# Machine-learning estimates for materials that may not exist (not calculations)

SiNb/ZrO2 interface by ML-DFT-r2SCAN (remark: a learned potential made the glass; this method failed a lab check) => effective work function (EWF) 4.0 eV
VNi3(001) [I4/mmm]/PbSe(100) [Fm-3m] stack by ML-r²SCAN+rVV10 with HSE06 band edges (remark: this method failed a lab check) => Φ_Bn -0.2 eV
MgCdGa4As4S2 [C2] by ML-DFT-r2SCAN => r2SCAN-BTE orientationally averaged lattice thermal conductivity at 300 K in the isotopically pure limit 11 W/(m K)
YRh5 on 6H-SiC(000-1) by ML-DFT-r2SCAN => areal energy density of the interface -0.5 J m-2